Learned estimates of DFT results for materials that may not exist (not calculations).

When an amorphous SiO₂/HfO₂ gate stack with 75% Ac–25% Ho oxide dipole layer is calculated with ML-r²SCAN (remark: a learned potential made the glass; this method failed a lab check; the HfO2 is largely crystalline), the threshold-voltage change (ΔV_TH) is -0.538 V. When an amorphous SiO₂/HfO₂ gate stack with 75% Te–25% Eu oxide dipole layer is calculated with ML-r²SCAN (remark: a learned potential made the glass; this method failed a lab check; the HfO2 is largely crystalline), the threshold-voltage change (ΔV_TH) is -0.751 V. We ran ML-r²SCAN on an amorphous SiO₂/HfO₂ gate stack with 75% Al–25% Li oxide dipole layer (remark: a learned potential made the glass; this method failed a lab check; the HfO2 is largely crystalline) and found that its threshold-voltage change (ΔV_TH) is -0.293 V. We ran ML-r²SCAN on amorphous SiO₂/HfO₂ with a mixed-oxide dipole layer (50% Sc, 50% Nb, 10.9×10¹⁴ cations/cm²) (remark: a learned potential made the glass; this method failed a lab check; the HfO2 is largely crystalline) and found that its threshold-voltage change (ΔV_TH) is -0.106 V. When an amorphous SiO₂/HfO₂ gate stack with 50% Ga–50% Nb oxide dipole layer is calculated with ML-r²SCAN (remark: a learned potential made the glass; this method failed a lab check; the HfO2 is largely crystalline), the threshold-voltage change (ΔV_TH) is 0.001 V. We ran ML-r²SCAN on an amorphous SiO₂/HfO₂ gate stack with 75% Ho–25% Al oxide dipole layer (remark: a learned potential made the glass; this method failed a lab check; the HfO2 is largely crystalline) and found that its threshold-voltage change (ΔV_TH) is -0.263 V. We ran ML-r²SCAN on an amorphous SiO₂/HfO₂ gate stack with 75% Nb–25% Zr oxide dipole layer (remark: a learned potential made the glass; this method failed a lab check; the HfO2 is largely crystalline) and found that its threshold-voltage change (ΔV_TH) is -0.163 V. We ran ML-r²SCAN on an amorphous SiO₂/HfO₂ gate stack with 50% La–50% Tc oxide dipole layer (remark: a learned potential made the glass; this method failed a lab check; the HfO2 is largely crystalline) and found that its threshold-voltage change (ΔV_TH) is -0.470 V. When an amorphous SiO₂/HfO₂ gate stack with 75% Ba–25% Sn oxide dipole layer is calculated with ML-r²SCAN (remark: a learned potential made the glass; this method failed a lab check; the HfO2 is largely crystalline), the threshold-voltage change (ΔV_TH) is -1.099 V. When an amorphous SiO₂/HfO₂ gate stack with 75% Al–25% Tm oxide dipole layer is calculated with ML-r²SCAN (remark: a learned potential made the glass; this method failed a lab check; the HfO2 is largely crystalline), the threshold-voltage change (ΔV_TH) is 0.025 V. We ran ML-r²SCAN on an amorphous SiO₂/HfO₂ gate stack with 75% Nb–25% Sc oxide dipole layer (remark: a learned potential made the glass; this method failed a lab check; the HfO2 is largely crystalline) and found that its threshold-voltage change (ΔV_TH) is -0.144 V. We ran ML-r²SCAN on an amorphous SiO₂/HfO₂ gate stack with 75% In–25% Ce oxide dipole layer (remark: a learned potential made the glass; this method failed a lab check; the HfO2 is largely crystalline) and found that its threshold-voltage change (ΔV_TH) is -0.244 V. We ran ML-r²SCAN on an amorphous SiO₂/HfO₂ gate stack with 75% Ce–25% Ac oxide dipole layer (remark: a learned potential made the glass; this method failed a lab check; the HfO2 is largely crystalline) and found that its threshold-voltage change (ΔV_TH) is -0.512 V. When an amorphous SiO₂/HfO₂ gate stack with 75% Dy–25% Sr oxide dipole layer is calculated with ML-r²SCAN (remark: a learned potential made the glass; this method failed a lab check; the HfO2 is largely crystalline), the threshold-voltage change (ΔV_TH) is -0.622 V. We ran ML-r²SCAN on an amorphous SiO₂/HfO₂ gate stack with 50% Pr–50% Zr oxide dipole layer (remark: a learned potential made the glass; this method failed a lab check; the HfO2 is largely crystalline) and found that its threshold-voltage change (ΔV_TH) is -0.373 V. We ran ML-r²SCAN on an amorphous SiO₂/HfO₂ gate stack with 75% P–25% Ho oxide dipole layer (remark: a learned potential made the glass; this method failed a lab check; the HfO2 is largely crystalline) and found that its threshold-voltage change (ΔV_TH) is -0.399 V.